Machine-learning estimates, not calculations

| formula | system | theory | binding energy of the neutral pair [eV] |
|---|---|---|---|
| silicon | H on the Si sublattice as a nearest neighbour of an extra Cu atom between lattice sites | estimated HSE06 | 1.93 |